Rough figures, taken from calculations and perturbed at random

With approximate HSE06, we obtain for Cl(O) diffusing via V(O) [+1] in Y2O3 (bixbyite) (remark: At the highest saddle the closed shell isn't the lowest electronic state; If the spin changes on the way, to 2 unpaired electrons, the barrier in r2SCAN could be as low as 2.29 eV) a migration energy (in all three dimensions) of 2.47 eV.
Calculations on diffusing F interstitials, q = -1 in InGaZnO4 (space group P2/m) (ordered crystalline) with approximate HSE06 yield a migration barrier (along [0 1 0]) of 1.17 eV.
Calculations on interstitial Pd in charge state 0 in GeO2 (rutile) with approximate HSE06 yield a migration enthalpy (along [0 0 1]) of 0.27 eV.
With approximate HSE06, we obtain for antimony migration by the interstitial mechanism in CdTe (space group F-43m) (zinc-blende, charge +1) (remark: The search reached its limit of time before it had tried every likely hop, so a lower path is likelier than usual) a migration enthalpy (in all three dimensions) of 0.47 eV.
Calculations on migration of interstitial La in AlAs (space group F-43m) (zinc-blende, charge +3) with approximate r2SCAN (remark: In r2SCAN a form with the displaced host atom further from the guest, or the host further rearranged, lies up to 0.2 eV below the lowest compact form) yield a migration barrier (in all three dimensions) of 0.55 eV.
With approximate r2SCAN, we obtain for Si(i) carrying total charge +4 in tetragonal SrTiO3 an energy barrier for diffusion (excluding formation) (in all three dimensions) of 1.48 eV.
Calculations on Al migration by the interstitial mechanism in BN (space group P63/mmc) (hexagonal, charge +1) with approximate r2SCAN yield a migration energy (within the (0 0 1) plane) of 0.36 eV.
With approximate HSE06, we obtain for S_int, q = 0 in β-Ga2O3 a migration barrier (along [0 1 0]) of 0.42 eV.
With approximate r2SCAN, we obtain for Zn_Ga–V_Ga pair with charge -4 in GaP (space group F-43m) (zinc-blende) (remark: The guest and the vacancy have formal charges of one sign, so they may repel, and be kept together only by the definition) an energy barrier for diffusion (excluding formation) (in all three dimensions) of 1.98 eV.
With approximate HSE06, we obtain for interstitial tungsten diffusion in GaAs (space group F-43m) (zinc-blende, charge 0) (remark: At the highest saddle the closed shell isn't the lowest electronic state; If the spin changes on the way, to 2 unpaired electrons, the barrier in r2SCAN in the smaller cell could be as low as 1.54 eV) a kinetic barrier to long-range diffusion (in all three dimensions) of 1.73 eV.
Calculations on interstitially diffusing Br with charge -1 in α-Al2O3 with approximate HSE06 yield a hopping barrier for long-range diffusion (in all three dimensions) of 1.57 eV.
Calculations on C_Ge + V_Ge complex carrying total charge -2 in Ge (space group Fd-3m) (diamond-cubic) with approximate r2SCAN yield a migration barrier (in all three dimensions) of 2.28 eV.
With approximate r2SCAN, we obtain for interstitial Ti atoms [+2] in BeO (space group P63mc) (wurtzite, unpaired electrons: 2) a hopping barrier for long-range diffusion (within the (0 0 1) plane) of 0.54 eV.
Calculations on H atom at an interstitial site carrying total charge +1 in zinc-blende ZnSe with approximate r2SCAN yield a migration barrier (in all three dimensions) of 0.46 eV.
Calculations on the +1 state of interstitial H atoms in tetragonal ZrO2 with approximate r2SCAN yield a diffusion barrier (in all three dimensions) of 0.36 eV.
With approximate HSE06, we obtain for Co on interstitial sites carrying total charge +3 in HfZrO4 (ordered ferroelectric) (remark: At the highest saddle the closed shell isn't the lowest electronic state; If the spin changes on the way, to 2 unpaired electrons, the barrier in r2SCAN in the smaller cell could be as low as 3.18 eV; If the spin changes on the way, to 4 unpaired electrons, the barrier in r2SCAN could be as low as 2.86 eV; If the spin changes on the way, to 4 unpaired electrons, the barrier in HSE06 could be as low as 2.88 eV) a hopping barrier for long-range diffusion (along [1 0 0]) of 3.89 eV.